{"compound": "Bi3AlTe6", "space_group": "R3m", "system": "Nb on Te's site", "method": "an ML model of the study of a defect (r2SCAN+rVV10, against HSE06's band edges)", "remark": "further charges may be stable", "formation energy of the defect with the Fermi level at mid-gap, under growth conditions that favour it [eV]": 2.90}
{"compound": "IrTe2 on a GaSb (110) substrate", "method": "ML-r²SCAN", "areal energy density of the interface [J m⁻²]": 0.41}
{"compound": "amorphous Mo85Si8Al7 oxynitride with 66% N", "method": "ML-r2SCAN with HSE06's shift", "remark": "a learned potential made the glass; this method failed a lab check", "estimated band gap energy by the Tauc method [eV]": 2.77}
{"compound": "VP on a CdZnTe2 (110) substrate", "method": "ML-r²SCAN", "areal energy density of the interface [J m⁻²]": 1.47}